Approximate values from a learned model for real and hypothetical materials.

ML-r²SCAN with HSE06's shift run on Zr0.73Sr0.22Sc0.05O0.291N0.976 glass (remark: a learned potential made the glass; this method failed a lab check) finished: estimated Tauc gap = 2.7 eV
ML-r²SCAN+rVV10 with HSE06 band edges run on Fd-3m Ca2Ta2O7(110) on Fm-3m CaF2(110) finished: valence band offset (Ca2Ta2O7 relative to CaF2) = 3.5 eV
ML-r²SCAN+rVV10 run on 58.2SiO2-22.2Al2O3-15.2ZrO2-4.4B2O3 glass (mol%) (remark: a learned potential made the glass) finished: formation energy E_f = -3.1 eV per atom
ML-r²SCAN+rVV10 run on Co(0001) on Ti-ended Ti5Si3(10−11) (Mn5Si3 structure) (remark: this method failed a lab check) finished: work of separation (WoS) = 3.9 J/m²
ML-HSE06+SOC run on interface of Ga0.8125In0.1875P with In0.125Ga0.875As0.6875Sb0.3125 on Al0.375Ga0.625P(001) (remark: this method failed a lab check) finished: conduction band offset (In0.125Ga0.875As0.6875Sb0.3125 relative to In0.1875Ga0.8125P) = -0.3 eV
ML-r²SCAN+rVV10 with HSE06 band edges run on Cs2CdBr2F2 (space group I4/mmm), Cd antisite on the F site (Cd_F), in the growth environment that most promotes this defect (remark: further charges may be stable) finished: ΔH_f (E_F = E_VBM + E_g/2) = 1.3 eV
an ML model of a dielectric-dependent hybrid+SOC run on interface of LaSc0.75Al0.25O3 with LaY0.5Al0.5O3 on Ba0.5Sr0.5TiO3(001) (remark: this method failed a lab check) finished: conduction band offset (LaAl0.5Y0.5O3 relative to LaAl0.25Sc0.75O3) = 0.4 eV
ML-DFT-r2SCAN run on Nb3Mo electrode on HfO2, interfacial oxygen 4.5 nm⁻² (remark: a learned potential made the glass) finished: unrelaxed work of adhesion = 3.3 J/m²